formula & method & remark & density [g/cm³] \\
\hline
a-Bi–O–N (44.6 at.% Bi, 32.1 at.% O and 23.2 at.% N) & ML-r²SCAN+rVV10 & a learned potential made the glass & 7.97 \\
a-Hf–Zr–Lu–Si–O (21.2 at.% Hf, 8.4 at.% Zr, 2 at.% Lu, 2 at.% Si and 66.3 at.% O) & ML-r²SCAN+rVV10 & a learned potential made the glass & 8.07 \\
amorphous Cu42Ti41Al17 oxide & ML-r²SCAN+rVV10 & a learned potential made the glass & 4.44 \\
a-Zr–Pb–O (23.7 at.% Zr, 14.5 at.% Pb and 61.8 at.% O) & ML-r²SCAN+rVV10 & a learned potential made the glass & 6.52 \\
MoCuZr amorphous alloy (atomic ratio Mo:Cu:Zr = 45:37:18) & ML-r2SCAN & a learned potential made the glass & 8.81 \\
a-Zn–Ge–Si–O (21 at.% Zn, 13.3 at.% Ge, 6 at.% Si and 59.7 at.% O) & ML-r²SCAN+rVV10 & a learned potential made the glass & 4.54 \\
amorphous La61Ti21Al18 oxide & ML-r²SCAN+rVV10 & a learned potential made the glass & 5.43 \\
a-Al–Zr–La–O (28.8 at.% Al, 5.4 at.% Zr, 4.7 at.% La and 61.1 at.% O) & ML-r²SCAN+rVV10 & a learned potential made the glass & 4.05 \\
a-Ga–In–Ta–Ti–O (28.1 at.% Ga, 5.8 at.% In, 2.7 at.% Ta, 1.9 at.% Ti and 61.5 at.% O) & ML-r²SCAN+rVV10 & a learned potential made the glass & 5.74 \\
a-GeAsTeSe (atomic ratio Ge:As:Te:Se = 19:22:22:37) & ML-r²SCAN+rVV10 & a learned potential made the glass & 4.69 \\
a-La–Al–Ta–O (22.2 at.% La, 14 at.% Al, 2.7 at.% Ta and 61.1 at.% O) & ML-r²SCAN+rVV10 & a learned potential made the glass & 5.57 \\
amorphous Zr49Ge38Si13 oxide & ML-r²SCAN+rVV10 & a learned potential made the glass & 4.51 \\
a-MoGaTe (atomic ratio Mo:Ga:Te = 20:15:65) & ML-r²SCAN+rVV10 & a learned potential made the glass & 5.67 \\
amorphous Mg22Ag7Se71 & ML-r²SCAN+rVV10 & a learned potential made the glass & 4.52 \\
a-Al–Si–Y–Ca–O (17.2 at.% Al, 14.2 at.% Si, 4.5 at.% Y, 1.5 at.% Ca and 62.5 at.% O) & ML-r²SCAN+rVV10 & a learned potential made the glass & 3.05 \\
a-SiPTeS (atomic ratio Si:P:Te:S = 8:24:30:38) & ML-r²SCAN+rVV10 & a learned potential made the glass & 3.47 \\